Estimates, from a fitted model

compound | ML-estimated band gap [electronvolts]
K0.08Cs0.92Na2Sb, 0.80
Gd1.99Bi0.01O3, 5.41
GdTi2As2H5O12, 3.71
Na1.8Ag0.2O, 2.73
NdAg0.06Lu0.94O3 (space group Ia-3), 3.87
K3La0.97Ce0.03P2O8, 7.54
Sn0.5Ge0.5Se, 0.95
K2V2Cr2HO10 (space group P212121), 1.92
Ca3DyYS6 (space group R-3c), 2.93
InH12C6Te2Br3, 2.51
YbSe1.5S0.5, 1.10
Cu0.5Sn0.92V0.08Pb1.75S4, 1.12
Sr2ErSbO6, 4.09
ordered In0.5Al0.5Br2, 3.92
Ba3Fe2Cu2S2O5, 1.07
In0.3Ga1.7HgSe4, 1.88
HgIn1.6B0.4Te4, 1.02
Fe0.24Li2.76N (space group P6/mmm), 1.65
LiNiI3, 1.69
NaBaF3, 10.09
Cs6OF4, 4.26
LiCu3Ge0.03Ti0.97Te4, 1.33
CsTiAgSe3, 0.81
K0.75Na0.25SmGeSe4, 2.20